Surrogate-model predictions for known or invented materials (not first-principles results)

ML-r2SCAN+rVV10 predicts that BaBi7As6SeS (space group I4/m) has an incompressibility of 53 GPa.
ML-r²SCAN predicts that tetragonal Rb₇Li₂La₇Si₁₆ (space group I4/mmm, No. 139) has an incompressibility of 33.2 GPa.